However they are worded, all statements below give machine-learned estimates of the named method's results, not calculations or measurements. Some random noise has been added.

ML-predicted DFT (r2SCAN) predicts the interfacial segregation energy (energy at the preferred interface site, taking the semiconductor interior as zero) for one Ag atom in an interstitial position at the Ca/Si (110) interface (remark: an idealized interface) to be -2.6 eV.
Using ML-predicted hybrid DFT (HSE06), we find that the E_b (neutral defects, positive if bound) for Ba incorporated on the Ge sublattice neighboring interstitial Zr in quartz-type GeO2 is 8.5 eV.
At the ML-predicted r2SCAN+rVV10 level, the work of separation (relaxed, with the impurity staying on whichever surface gives the lower energy) for NbC (001) covered first with S at 2.9 atoms per nm² and then with Ru (0001) (remark: this method has passed no lab check, and failed one on pairs that react) is 1.9 J m-2.
Modelling the Cu (001)/RuB₂ (110) interface after the addition of O impurities at 1.1e15 cm⁻² (remark: this method has passed no lab check, and failed one on pairs that react) with ML-predicted r2SCAN+rVV10, one finds that the relaxed interfacial work of separation is about 1.6 J m-2.
Evaluating the segregation energy for a single Ta interstitial at the interface of Si (110) with an overlayer of Hf₂Cu (remark: an idealized interface) with ML-predicted DFT (r2SCAN) gives -2.08 eV.
Evaluating the association energy (neutral defects, positive = bound) for B on Ge's site next to W on Ge's site in zinc-blende SiGe (F-43m, an ordered alloy) with ML-predicted hybrid DFT (HSE06) gives about 0.0 eV.
At the ML-predicted DFT (r2SCAN) level, the dopant segregation energy (best interface site relative to the semiconductor interior, negative if the interface is preferred) for RhGe on Si (001) with Zn at an interstitial site at the interface (remark: an idealized interface) is -2.3 eV.
For the relaxed separation work (lower of the values for leaving the impurity on the film or on the substrate) of the Nb (110)/Zr-ended CaZrO₃ (010) interface with 5.5e14 atoms/cm² of N (remark: not checked against measurements), ML-predicted DFT (r2SCAN) yields 1.44 J m-2.
For a system consisting of C substituting for Si placed at the Pd (fcc)-on-Si (001) interface (remark: an idealized interface), the ML-predicted DFT (r2SCAN) best-site segregation energy (interface minus semiconductor interior) is about -0.6 eV.
Turning to a substitutional C atom in the interfacial region of IrSi/SiGe (001) (remark: an idealized interface), the ML-predicted DFT (r2SCAN) segregation energy amounts to -0.3 eV.
According to ML-predicted DFT (r2SCAN), the bulk-to-interface segregation energy for substitutional Ga on the Ge site at the interface between Pt and Ge (110) (remark: an idealized interface) equals about -1.05 eV.
Checked the ML-predicted hybrid DFT (HSE06) association energy (neutral pair from neutral constituents, energy cost of separating the pair) for a defect pair of iron in an interstitial position and oxygen replacing nitrogen in wurtzite GaN and got 0.7 eV.
At the ML-predicted hybrid DFT (HSE06) level, the E_bind (neutral pair from neutral constituents, energy cost of separating the pair) for the barium–manganese complex (Ba_Ge–Mn_i) in zincblende Si0.5Ge0.5 (an ordered alloy) is 2.46 eV.
Here the pairing energy for neutral defects (positive = bound) for a Ni dopant on a Si site adjacent to a Sr dopant on a Si site in 3C-SiC is given by ML-predicted hybrid DFT (HSE06) as about 0.6 eV.
System: the hydrogen-arsenic pair (H_i–As_O) in ZrSiO4 (No. 141); functional: ML-predicted hybrid DFT (HSE06); binding energy (neutral defects, energy released on pairing): 3.10 eV.
